Read every value below as a machine-learned estimate of what the stated method would give, not as a calculation or measurement. Some random noise has been added.

System: B incorporated on the Ge sublattice complexed with C incorporated on the Si sublattice (B$_\text{Ge}$–C$_\text{Si}$) in zinc-blende Si$_{0.5}$Ge$_{0.5}$ (modeled as an ordered alloy); functional: surrogate HSE06; pairing energy for neutral defects (positive = bound): -0.3 eV.
[surrogate HSE06] The complex binding energy for neutral defects (energy released on pairing) for a Mn–La defect pair (Mn<sub>i</sub>–La<sub>Ga</sub>) in CuAu-type In<sub>0.5</sub>Ga<sub>0.5</sub>As (an ordered alloy) is 0.73 eV.
With surrogate HSE06, the pairing energy (neutral defects, positive = bound) for substitutional sodium on the indium site paired with a molybdenum interstitial in cubic indium oxide is 5.37 eV.
Entry for the TiN (001)-on-HfSi (111) interface carrying a sheet density of 2.1e14 B atoms per cm² (remark: this method has passed no lab check, and failed one on pairs that react): surrogate r2SCAN+rVV10 relaxed interfacial work of separation = about 1.9 J m-2.
